Machine-learning estimates, not calculations

With ML-estimated r2SCAN+rVV10, we obtain for P4/mmm CoPt(101) on P-3m1 BaMg2As2(10-11) (remark: this method failed a lab check: work of separation) a separation work of 1.43 J m-2.

With ML-estimated r2SCAN+rVV10, we obtain for Ga(001)/CoPt(001) a separation work of 3.92 J m-2.

Calculations on the Pd2Si(10−11)–Ti(0001) interface with ML-estimated r2SCAN+rVV10 (remark: this method has passed no lab check, and failed one on pairs that react) yield an ideal work of separation (W_sep) of 3.99 J m-2.

With ML-estimated r2SCAN+rVV10, we obtain for Bi(01-12)/BaNiO3(10-10) (remark: this method failed a lab check: work of separation) a separation work of 0.39 J m-2.

With ML-estimated r2SCAN+rVV10, we obtain for Lu(0001)/HoTe(100) a separation work of 1.77 J m-2.

Calculations on ZrH2(101)/SrGd2O4(001) with ML-estimated r2SCAN+rVV10 (remark: this method failed a lab check: work of separation) yield a separation work of 1.23 J m-2.

With ML-estimated r2SCAN+rVV10, we obtain for LaRh2(111)/FePd(101) a separation work of 2.87 J m-2.

With ML-estimated r2SCAN+rVV10, we obtain for Bi2Ir2O7(110)/LaRh2(110) a separation work of 3.08 J m-2.

Calculations on AuSn4(110)/Pt2Ge3(100) with ML-estimated r2SCAN+rVV10 yield a separation work of 2.16 J m-2.

With ML-estimated r2SCAN+rVV10, we obtain for tetragonal MoO2(101)/ZrSi(001) a separation work of 3.01 J m-2.

Calculations on Pt2Si(100)/LiTl(100) with ML-estimated r2SCAN+rVV10 yield a separation work of 2.36 J m-2.

Calculations on Fe(110)/Pb(111) with ML-estimated r2SCAN+rVV10 yield a separation work of 2.41 J m-2.